Estimated by a model fitted to DFT

Task: estimate the estimated hybrid DFT (HSE06) result for the complex formed by an interstitial vanadium atom and a titanium substitutional on gallium in β-gallium oxide.
Answer: binding energy for Ti_Ga^{0} + vanadium_i^{+1} ⇌ (Ti_Ga–vanadium_i)^{+1} (positive means attraction) 0.15 eV

Q: What does ML-predicted hybrid DFT (HSE06) give for Ca on Hf's site next to Ca on Hf's site in monoclinic HfO2 in P21/c?
A: The binding energy for Ca_Hf^{0} + Ca_Hf^{0} ⇌ (Ca_Hf–Ca_Hf)^{0} (positive means attraction) is 0.58 eV.